Within ML-DFT-r2SCAN, Fe59Y20B15Si6 metallic glass (remark: a learned potential made the glass; the modulus is about 15% above a fully relaxed glass's) is found to have a tensile modulus of 100 GPa.

Within ML-r²SCAN+rVV10, amorphous 31.6Ta2O5-35.5ZrO2-32.9SiO2 (mol%) (remark: a learned potential made the glass) is found to have a mass per unit volume of 5.76 g/cm^3.

Within ML-DFT-r2SCAN, amorphous 61.6SiO2-25.8Al2O3-12.6HfO2 (mol%) (remark: a learned potential made the glass) is found to have a DC dielectric constant of 6.35.

A (1 1 2) slab of RhPd6Al intermetallic in P4/mmm was studied in ML-DFT-r2SCAN, where its WF equals 4.99 eV.

Within ML-DFT-HSE06, CaDy2O4 (calcium dysprosium oxide) in Pnma is found to have a clamped-ion dielectric permittivity ε(∞) of 3.74.

Within ML-r²SCAN+rVV10, amorphous Hf67Li33 oxide (remark: a learned potential made the glass) is found to have a per-atom formation energy of -3.46 eV atom⁻¹.

Within ML-r²SCAN+rVV10, a (0 1 0)-oriented B2Ca2O10TeY2 surface in P2_1/c is found to have an E_vac − E_VBM of 5.59 eV.

Within ML-r²SCAN with HSE06 band edges, a Sb_P center in BaCuP3Si2 in P2_1/m (in the growth that favours it most) (remark: further charges may be stable) is found to have a ΔHf (EF = E_VBM + Eg/2) of 0.68 eV.